ML estimates for real and hypothetical materials (not calculations):

* Sr₃Ag₄In₄ in Immm: ML-r2SCAN width of hyperbolic range 0.00 eV
* YZn3Si2 in C2/m: ML-r2SCAN width of hyperbolic range 0.00 eV
* Nb4GaN2P in P4/mmm: ML-r2SCAN width of hyperbolic range 0.00 eV
* Sc₃Pt₄Al in P4/mmm: ML-r2SCAN width of hyperbolic range 0.00 eV